Rough figures, taken from calculations and perturbed at random.

Estimated segregation energy from bulk Si for S_Ge or S_Si at the Si0.5Ge0.5/Si(111) interface (incorporated dose: 1.95x10^14 at/cm2) (remark: the alloy is an ordered stand-in) (approximate DFT-HSE06): -0.10 eV.
Using approximate DFT-r2SCAN, we find that the interfacial segregation energy relative to bulk GaAs for Mg in place of Ga or In at the interface of In0.25Ga0.75As on GaAs(001) (1.56×10¹⁴ per cm²) is about -0.19 eV.
The approximate DFT-r2SCAN functional places the segregation energy from bulk Ge for F as an interstitial at the interface of GaAs on Ge(001) (0.78×10¹⁴ per cm²) at -0.6 eV.
When Al_Ge or Al_Si at the Si0.75Ge0.25/Si(110) interface (incorporated dose: 1.19x10^14 at/cm2) (remark: the alloy is an ordered stand-in) is treated with approximate DFT-r2SCAN, the interfacial segregation energy relative to bulk Si0.75Ge0.25 is about 0.04 eV.
With exchange and correlation described by approximate DFT-r2SCAN, the segregation energy from bulk Si for In_Ge or In_Si at the Ge/Si(110) interface (incorporated dose: 1.59x10^14 at/cm2) is -0.37 eV.
Checked the approximate DFT-r2SCAN interfacial segregation energy relative to bulk Si0.5Ge0.5 for Bi in place of Ge or Si at the interface of Si0.5Ge0.5 on Si(110) (0.6×10¹⁴ per cm²) (remark: the alloy is an ordered stand-in) and got 0.03 eV.
Property: interfacial segregation energy relative to bulk Si0.5Ge0.5; system: Al_Ge or Al_Si at the Si0.5Ge0.5/Si(111) interface (incorporated dose: 1.95x10^14 at/cm2) (remark: the alloy is an ordered stand-in); approximate DFT-HSE06 value: 0.09 eV.
The predicted segregation energy from bulk Ge for the GaAs/Ge(001) heterojunction with Na incorporated interstitially at the interface (incorporated dose: 0.78x10^14 at/cm2), using approximate DFT-r2SCAN, is -0.1 eV.
The short answer is that the approximate DFT-r2SCAN segregation energy from bulk Ge for interstitial Li at the Ge/Si(110) interface (incorporated dose: 0.8x10^14 at/cm2) is about 0.11 eV.
The interfacial segregation energy relative to bulk In0.5Ga0.5P for Si in place of Al, Ga or In at the interface of In0.5Al0.5P on In0.5Ga0.5P(001) (0.78×10¹⁴ per cm²), according to approximate DFT-r2SCAN, is -0.02 eV.
When the Sn-on-Ga or Sn-on-In substitutional defect at the interface of In0.25Ga0.75As on (001) GaAs (incorporated dose: 1.56x10^14 at/cm2) is treated with approximate DFT-r2SCAN, the interfacial segregation energy relative to bulk In0.25Ga0.75As is about 0.06 eV.
Approximate DFT-HSE06 puts the interfacial segregation energy relative to bulk In0.5Ga0.5P for the Cd-on-Ga or Cd-on-In substitutional defect at the interface of In0.5Ga0.5P on (001) GaAs (incorporated dose: 1.56x10^14 at/cm2) at about -0.12 eV.
The value we adopt for the approximate DFT-r2SCAN segregation energy from bulk Si of P_Ge or P_Si at the Ge/Si(001) interface (incorporated dose: 1.69x10^14 at/cm2) is about 0.01 eV.
Next is Bi_Ge or Bi_Si at the Si0.75Ge0.25/Si(001) interface (incorporated dose: 1.69x10^14 at/cm2) (remark: the alloy is an ordered stand-in), where approximate DFT-r2SCAN puts the segregation energy from bulk Si at about 0.02 eV.
The approximate DFT-HSE06 functional places the segregation energy from bulk Si for As_Ge or As_Si at the Si0.5Ge0.5/Si(001) interface (incorporated dose: 1.69x10^14 at/cm2) (remark: the alloy is an ordered stand-in) at 0.0 eV.
Based on approximate DFT-HSE06, the interfacial segregation energy relative to bulk In0.25Ga0.75N for Mg in place of Ga or In at the interface of In0.25Ga0.75N on GaN(0001) (2.85×10¹⁴ per cm²) is estimated at 0.0 eV.
